Throughout this document, values are a machine-learned model's estimates of what the named functional would produce, not calculations or measurements. Some random noise has been added.

Within the ML-predicted r2SCAN approximation, the relaxed adhesion energy (work per area to split the interface, minimized over which surface keeps the impurity) for the Pd(001)/cubic perovskite-type SrMoO3(110) boundary decorated with Al at 11.3 atoms per nm² (remark: not checked against measurements) takes the value 2.08 J/m2.
System: interstitial S at an interface site in the NbCo2Ga/Si(001) stack (remark: an idealized interface); functional: ML-predicted r2SCAN; solute segregation energy (energy with the dopant at its preferred interface site less that with it in the semiconductor): about -1.46 eV.
The short answer is that the ML-predicted HSE06 complex binding energy (sum of the two neutral formation energies minus that of the neutral pair) for an extra Cu atom between lattice sites directly beside the W-on-Si substitution in SiGe, ordered as zinc blende (the real alloy is random) is about 1.5 eV.
Result for an extra B atom between lattice sites adjacent to Bi substituting for Zn in wurtzite ZnO, ML-predicted HSE06 level, binding energy (energy released when two neutral defects form a neutral pair): 0.3 eV.
